ML-DFT-PBEsol predicts that RuNbTi2Si5 (P3m1, no. 156) has a resistivity ρ at 300 K of 51 micro-ohm cm.
ML-DFT-r2SCAN predicts that RhPt3Zn10Hf6Ba2 (C2/m, no. 12) has a resistivity ρ at 300 K of 83 micro-ohm cm.
ML-DFT-r2SCAN gives AlTi4C2 (Cmcm, no. 63) a resistivity ρ at 300 K of 30.4 micro-ohm cm.
ML-DFT-r2SCAN predicts that Ru2LaGe2 (I4/mmm, no. 139) has a resistivity ρ at 300 K of 19.2 micro-ohm cm.
ML-DFT-r2SCAN gives Dy3Ga4Ge2Pd6 (F-43m, no. 216) a resistivity ρ at 300 K of 69 micro-ohm cm.
ML-DFT-r2SCAN predicts that W3Ti6Sc6C11 (R32, no. 155) has a resistivity ρ at 300 K of 66 micro-ohm cm.
ML-DFT-PBEsol predicts that Ru2B2N (R-3m, no. 166) has a resistivity ρ at 300 K of 10.5 micro-ohm cm.
ML-DFT-r2SCAN predicts that Ti2TaN3 (P4mm) has a resistivity ρ at 300 K of 25.0 micro-ohm cm.
ML-DFT-r2SCAN predicts that ZnPtLa (Pnma, no. 62) has a resistivity ρ at 300 K of 50 micro-ohm cm.
ML-DFT-r2SCAN predicts that RuOsB2 (P-6m2) has a resistivity ρ at 300 K of 7.7 micro-ohm cm.
ML-DFT-r2SCAN predicts that Cu4Ga6Zn2Ti3La4 (P3m1, no. 156) has a resistivity ρ at 300 K of 118 micro-ohm cm.
ML-DFT-r2SCAN predicts that V5Zr3Sb4P15 (R3m, no. 160) has a resistivity ρ at 300 K of 84 micro-ohm cm.
ML-DFT-r2SCAN predicts that La4NSe2S (P2/m, no. 10) has a resistivity ρ at 300 K of 51 micro-ohm cm.
ML-PBEsol with spin–orbit coupling predicts that La2Si3Ag2Ir6 (P4mm, no. 99) has a resistivity ρ at 300 K of 24.5 micro-ohm cm.
ML-DFT-r2SCAN predicts that InPd2Mg3 (P4/mmm, no. 123) has a resistivity ρ at 300 K of 7.8 micro-ohm cm.
ML-DFT-r2SCAN gives Ba6TeS4 (Cmcm, no. 63) a resistivity ρ at 300 K of 111 micro-ohm cm.